Surrogate-model predictions

Formula & Space group & Case & Method & Remark & Result \\
\hline
sinoite (Si2N2O) & - & Be substituting for Si paired with substitutional Cu on the Si sublattice & estimated HSE06 & shallow levels aren't counted & ε(-2/-3) above the valence band maximum 2.78 eV \\
monoclinic HfO2 & P21/c & Al replacing a Hf atom next to a Hf vacancy & ML-HSE06 & - & fixed-charge binding energy (q = -3) 0.76 eV \\